Approximate values from a learned model for known or invented materials.

1. MgAu2F8 (I422): ML-r2SCAN+SOC r2SCAN gap with the coupling 2.32 eV
2. Zn4SbAsO (Pc): ML-r2SCAN+SOC r2SCAN gap with the coupling 0.14 eV
3. C4H9SrCl2N3O11 (P-1, #2): ML-r2SCAN+SOC r2SCAN gap with the coupling 3.61 eV
4. Cu2InTaSe4 (I-42m): ML-r2SCAN+SOC r2SCAN gap with the coupling 1.07 eV
5. Zr3TeSe8 (R-3m, #166): ML-r2SCAN+SOC r2SCAN gap with the coupling 0.55 eV
6. C20H30P8O8 (P-1): ML-r2SCAN+SOC r2SCAN gap with the coupling 4.55 eV
7. Nd3BiO7 (Cmcm, #63): ML-r2SCAN+SOC (remark: 4f levels left out) r2SCAN gap with the coupling 1.82 eV
8. C6I9BBr3P (P21/c, #14): ML-r2SCAN+SOC r2SCAN gap with the coupling 2.18 eV
9. Si18H12O4S4 (P-1, #2): ML-r2SCAN+SOC r2SCAN gap with the coupling 2.07 eV
10. Sc2GeIr2Cl2F12 (P21): ML-r2SCAN+SOC r2SCAN gap with the coupling 1.96 eV
11. PaHS2 (R3m): ML-r2SCAN+SOC r2SCAN gap with the coupling 1.58 eV
12. RbTlGaAlS4 (P-1, #2): ML-r2SCAN+SOC r2SCAN gap with the coupling 2.86 eV